Estimates for ideal, clean interfaces

According to ML-r²SCAN+rVV10, tetragonal BaSrTi2O6(100) [perovskite (110)] deposited on cubic Rb3AuO(110) has a work of separation per unit area of 0.67 J/m². At the ML-r²SCAN+rVV10 level, P63mc MoN(10-11) on Fm-3m VN(100) shows a work of separation per unit area of 2.81 J/m². At the ML-r²SCAN+rVV10 level, tetragonal CuAu(101) deposited on cubic PbSe(100) (remark: this method failed a lab check: work of separation) shows a work of separation per unit area of 1.13 J/m². At the ML-r²SCAN+rVV10 level, a Ba(110) coating on Si3N4(10−10) (β-silicon nitride structure) (remark: this method failed its lab check) shows an interface separation energy of 1.43 J/m².